At the ML-r2SCAN+rVV10 level, K0.56Zr0.44O0.486N0.449 glass (remark: a learned potential made the glass) shows an energy of formation ΔEf of -1.96 eV per atom.
At the ML-r2SCAN+rVV10 with HSE06 band edges level, titanium(0001)/bismuth telluride monolayer (remark: this method failed a lab check) shows a Schottky barrier to the conduction band of -0.61 eV.